Surrogate-model predictions (not first-principles results):

Within ML-r²SCAN, Hf3Ni2Ag3As12Rh8 [#8] is found to have a predicted band-gap energy of 0.0 eV.
NaFeO(SeO3) [P212121] was studied in ML-r2SCAN+U, where its predicted band-gap energy equals 2.4 eV.
Sr3Pb7C7O3 [P4/mmm] was studied in ML-r²SCAN, where its predicted band-gap energy equals 0.0 eV.
Ti2VO4 [#91] was studied in ML-r2SCAN+U, where its predicted band-gap energy equals 0.9 eV.
HfZrS2 [R-3m] was studied in ML-r2SCAN+rVV10, where its predicted band-gap energy equals 0.0 eV.
Within ML-r2SCAN+rVV10, KNaIr4Zn2Sn4 [#51] is found to have a predicted band-gap energy of 0.0 eV.
Within ML-r²SCAN, Cd3Te2S [Imm2] is found to have a predicted band-gap energy of 1.0 eV.
SrV3Si7 [#167] was studied in ML-r²SCAN, where its predicted band-gap energy equals 0.0 eV.